an ML model of the study of adsorption in HSE06+D4 (starting from r2SCAN's structures) gives the (103) surface plane of GdPd₂Ga₅ (space group Immm, No. 71) a HSE06-D4 adsorption energy of OH of -1.03 eV.

an ML model of the study of adsorption in HSE06+D4 (starting from r2SCAN's structures) gives the (010) surface plane of Ta₂AgN (space group Cmcm, No. 63) a HSE06-D4 Ead of S of -1.95 eV.

an ML model of the study of adsorption in HSE06+D4 (starting from r2SCAN's structures) predicts that the (111) surface plane of AuCu3-type YbSn₃ has a HSE06-D4 Ead of F of -1.59 eV.

ML-RPBE predicts that the (01-12) surface plane of CaMn₂P₂ (space group P3, No. 143) has a ΔE_O (RPBE) of -0.65 eV.

ML-RPBE predicts that the (131) surface plane of CoZn₅ (space group Cmmm, No. 65) has an OH adsorption energy (RPBE) of 0.17 eV.

ML-DFT-r2SCAN predicts that the (11-21) surface plane of WGeP (space group P-62m, No. 189) has a H₂O adsorption energy (r2SCAN) of -0.85 eV.

an ML model of the study of adsorption in HSE06 (starting from r2SCAN's structures) predicts that the (013) surface plane of HfCo₂ (space group Pnma, No. 62) has an E_ads(H) from HSE06 of -1.02 eV.

ML-DFT-r2SCAN gives the (111) surface plane of YSi₃Ni₄Au₈ (space group Cmme, No. 67) a CO adsorption energy (r2SCAN) of -1.55 eV.

ML-DFT-r2SCAN gives the (11-21) surface plane of ZrReSi (space group P-62m, No. 189) a meta-GGA (r2SCAN) adsorption energy for *S of -3.27 eV.

ML-RPBE predicts that the (31-1) surface plane of Mn₃Pd₄ (space group C2/m, No. 12) has an OH adsorption energy (RPBE) of -0.41 eV.

ML-RPBE gives the (001) surface of Ba2ZnSi (space group Amm2) a ΔE_C (RPBE) of 2.80 eV.

an ML model of the study of adsorption in HSE06 (starting from r2SCAN's structures) predicts that the (103) surface plane of Tl₆Ti₂O₆S (space group P2₁/m, No. 11) has an E_ads(H) from HSE06 of 0.55 eV.

an ML model of the study of adsorption in HSE06 (starting from r2SCAN+rVV10's structures) predicts that the (111) surface plane of Fe₃Pd₄Sb (space group P4/mmm, No. 123) has a CO adsorption energy (HSE06) of -1.28 eV.

an ML model of the study of adsorption in HSE06 (starting from r2SCAN's structures) predicts that the (211) surface of MgSiSb2 (space group I-42d) has an E_ads(S) from HSE06 of -0.93 eV.

ML-RPBE predicts that the (21-31) surface plane of Na₂UTiO₆ (space group R3, No. 146) has a COOH adsorption energy (RPBE) of -0.19 eV.

ML-RPBE predicts that the (111) surface plane of ZrV (space group P4/nmm, No. 129) has a ΔE_H (RPBE) of -0.90 eV.